Estimates, from a fitted model

ML-estimated band gap E_g [electronvolts]:
CaHI0.9Br0.1 4.6
BaCuS3In 2.2
BaNb2As0.1P1.9O11 3.5
In2SiPbSe6 1.8
K6Hf1.6V2.4S25 1.7
Y0.97Dy0.03VO4 3.8
Yb0.04Dy0.96CrO3 3.2
Ga1.1As0.9Se0.015 1.3
Li2NiSn3Te0.4S7.6 1.2
In3LaSe6 1.1
Ca2GdInSe5 2.2
AgSiSO6 2.1
Al0.0795In0.4505Ga0.37La0.1As 0.9
P0.26As0.74 0.23
Fe3PO5F 3.3
Rb2NaHoTl3Cl9 4.2
RbH6BrO7 4.7
HgLi2SiTe4 1.2
MnSe0.9S0.1 2.7
SmBr2.76I0.24 3.9
CsPbI0.5Br2.5 2.3
In2Ba2Te5 1.4
PrB(SbO4)2 3.4
Lu7RbSe11 1.8